Formula  Space group  System  Theory  Remark  Result
CuAlS2(110) (I-42d)/Y2Si2O7(110) (C2/m) interface  -  -  ML-r2SCAN+rVV10 with HSE06 band edges  -  valence band lineup (CuAlS2 measured from Y2Si2O7) 2.99 eV
amorphous Zr90Ge10 oxide  -  -  ML-r2SCAN with HSE06's shift  a learned potential made the glass; this method failed a lab check  predicted Tauc gap 5.09 eV
Rb3SbF6  R3, #146  -  ML-r2SCAN meta-GGA  -  r2SCAN electronic dielectric constant 2.21
Ru(0001) (P63/mmc)/GaSb(100) (F-43m) interface  -  -  ML-r2SCAN+rVV10  this method failed a lab check  work of separation (WoS) 2.90 J m⁻²
Bi3Y on amorphous HfO2 with 2 O/nm² between them  -  -  ML-r2SCAN meta-GGA  a learned potential made the glass; this method failed a lab check  EWF 4.00 eV
MgF2(100)/CuPd(110) interface  -  -  ML-r2SCAN+rVV10  this method failed a lab check  interfacial cleavage energy 0.39 J m⁻²
NbFeBeAl  F-43m, #216  at 300 K  ML-r2SCAN meta-GGA  -  κL (isotopically pure) 30.8 W m⁻¹ K⁻¹
C10H8F2Br2O2Pb  C2/c, #15  -  ML-r2SCAN+rVV10  -  effective mass of a hole (m*h) 4.3 m₀
VGe2 on top of AlP(001)  -  -  ML-r2SCAN meta-GGA  -  interfacial energy σ 1.25 J m⁻²
CsMn8Tl7Cr8Cl48  Cmm2, #35  -  ML-r2SCAN+U+rVV10  without LO-TO splitting  maximum zone-center phonon frequency (no LO-TO splitting) 368 cm-1
Ba8Sr4Sn3Te15  Cmc21, #36  Sr self-interstitial  ML-r2SCAN with HSE06 band edges  further charges may be stable  (+/0) thermodynamic transition level above the valence band edge 1.40 eV
ordered BaS0.5Se0.5  Cc, #9  -  ML-r2SCAN+rVV10  -  average electron effective mass 0.49 m₀
TiCu on top of AlGaAs2(110)  -  -  ML-r2SCAN meta-GGA  -  interfacial energy σ 0.10 J m⁻²
ordered SrSe0.75S0.25  Pm-3m, #221  Sr antisite on the Se site  ML-HSE06 hybrid DFT  further charges may be stable  (0/-) thermodynamic transition level above the valence band edge 3.20 eV
Bi2Ni2S5  Cmc21, #36  -  ML-r2SCAN meta-GGA  without LO-TO splitting  maximum zone-center phonon frequency (no LO-TO splitting) 339 cm-1
Ba2AlSnClO7  P4/nmm, #129  -  ML-r2SCAN+rVV10  -  incompressibility 111 GPa
TcTe2 in bilayer form  -  -  ML-r2SCAN+rVV10  this method failed a lab check  reversible work of separation per unit interface area 0.329 J m⁻²
Cs3Bi5O9  Im-3m, #229  -  ML-r2SCAN meta-GGA  -  average electron effective mass 0.71 m₀
Ho2Rh3Ga5  P-4m2  -  ML-r2SCAN meta-GGA  -  ωp 3.56 eV
Ti3Nb2Ge3  P63/mcm, #193  (11-20) face  ML-r2SCAN meta-GGA  -  γ_surf 2.06 J m⁻²
Sr2PtTiO6  P21/c, #14  substitutional N on the O site  ML-r2SCAN with HSE06 band edges  further charges may be stable  (0/-) thermodynamic transition level above the valence band edge 1.56 eV
Al6Co15Cu21Ge2B6  Imm2  Al and Cu on each other's sites, charge: 0  ML-r2SCAN meta-GGA  -  E_f (close antisite pair) 0.07 eV
amorphous TiSiO4 on GaN  -  -  ML-r2SCAN with hybrid band edges  a learned potential made the glass; this method failed a lab check  conduction band lineup (TiSiO4 measured from GaN) 1.67 eV
Ca3Al2P4  C2/c  (111) surface, from the bulk band edges  ML-HSE06 hybrid DFT  -  IP 4.15 eV